Estimates for ideal, clean interfaces

P21/c Pd7Se2(001) on Fm-3m CoSi2(110) | ML-estimated r2SCAN+rVV10 | interface separation energy 3 J m⁻²
NbP(001) on top of Mn₃Ga(001) | ML-estimated r2SCAN+rVV10 | interface separation energy 3.6 J m⁻²
La₄Ti₃O₁₂(101̄4) on top of BiOBr(001) | ML-estimated r2SCAN+rVV10 | interface separation energy 0.3 J m⁻²
Fe(110) in contact with Nb₂O₅(110) | ML-estimated r2SCAN+rVV10 (remark: this method failed a lab check: a work of adhesion's change between two substrates) | work of interfacial separation per unit area 1.6 J m⁻²
V₃Ge(111) on top of SrZnO₂(001) | ML-estimated r2SCAN+rVV10 (remark: this method failed a lab check: work of separation) | interface separation energy 2.5 J m⁻²
W₂C(010) on top of Cu(110) | ML-estimated r2SCAN+rVV10 | interface separation energy 3.7 J m⁻²
Pm-3m Ti3AlC(111) on F-43m AlAs(110) | ML-estimated r2SCAN+rVV10 (remark: this method failed a lab check: work of separation) | interface separation energy 2.3 J m⁻²
LaRh₂(110) on top of hexagonal MoTe₂(0001) | ML-estimated r2SCAN+rVV10 (remark: this method failed a lab check: work of separation) | interface separation energy 1.3 J m⁻²
HfGeTe₄(010) on top of LaTaO₄(001) | ML-estimated r2SCAN+rVV10 | interface separation energy 0.3 J m⁻²
SmRh(100) on top of Pd₃Sn(100) | ML-estimated r2SCAN+rVV10 | interface separation energy 3.8 J m⁻²
Fe₄N(110) on top of TiO₂(101) (I4₁/amd) | ML-estimated r2SCAN+rVV10 (remark: this method failed a lab check: work of separation) | interface separation energy 2 J m⁻²
Sr₂SnS₄(010) on top of Rb₂Te(110) | ML-estimated r2SCAN+rVV10 | interface separation energy 0.6 J m⁻²